Estimated by a model fitted to DFT

{"compound": "CuFeO2(01-12)/Cu2CdSnTe4(001) stack", "method": "estimated r2SCAN+rVV10", "work of separation [J/m²]": 0.65}
{"compound": "Co2AlSi2(11-20)/Ge(110) stack", "method": "estimated r2SCAN+rVV10", "remark": "this method failed a lab check: work of separation", "work of separation [J/m²]": 2.13}
{"compound": "Ra(110)/Nb(110) stack", "method": "estimated r2SCAN+rVV10", "work of separation [J/m²]": 1.4}
{"compound": "Fm-3m Pd(110) on Cmcm Pd3S(001)", "method": "estimated r2SCAN+rVV10", "work of separation [J/m²]": 2.85}
{"compound": "Pbcn W2C(010) on C2/c ZnSiO3(110)", "method": "estimated r2SCAN+rVV10", "remark": "this method failed a lab check: work of separation", "work of separation [J/m²]": 2.19}
{"compound": "Fm-3m Fe3Al(110) on P4/nmm NdSF(001)", "method": "estimated r2SCAN+rVV10", "remark": "this method failed a lab check: work of separation", "work of separation [J/m²]": 1.65}
{"compound": "VTc(110)/Cd(10-11) stack", "method": "estimated r2SCAN+rVV10", "work of separation [J/m²]": 2.89}
{"compound": "Ag(001)/B-terminated Mo2B(001)", "method": "estimated r2SCAN+rVV10", "remark": "this method has passed no lab check, and failed one on pairs that react", "work of separation [J/m²]": 2.46}
{"compound": "Fe(110)/CoB(110) stack", "method": "estimated r2SCAN+rVV10", "work of separation [J/m²]": 4.58}
{"compound": "YSi(001)/GeS(100) stack", "method": "estimated r2SCAN+rVV10", "remark": "this method failed a lab check: work of separation", "work of separation [J/m²]": 0.99}
{"compound": "ZnTe(110)/cubic CuI(100) stack", "method": "estimated r2SCAN+rVV10", "work of separation [J/m²]": 0.23}
{"compound": "Ru2Si(100)/K2Se3(010) stack", "method": "estimated r2SCAN+rVV10", "remark": "this method failed a lab check: work of separation", "work of separation [J/m²]": 2.84}
{"compound": "V5Si3(101)/MoSi2(101) stack", "method": "estimated r2SCAN+rVV10", "work of separation [J/m²]": 3.99}
{"compound": "Ba3SnO(100)/Ru4Si3(010) stack", "method": "estimated r2SCAN+rVV10", "work of separation [J/m²]": 1.85}
{"compound": "CuPd(110)/LaB6(111)", "method": "estimated r2SCAN+rVV10", "remark": "this method has passed no lab check, and failed one on pairs that react", "work of separation [J/m²]": 2.36}
{"compound": "TaN(10-10) (P-6m2)/Ca(100) stack", "method": "estimated r2SCAN+rVV10", "work of separation [J/m²]": 2.11}